1. SrPdPtGe2 (P4/nmm): ML-DFT (r2SCAN) reflectance at 633 nm 67.4 %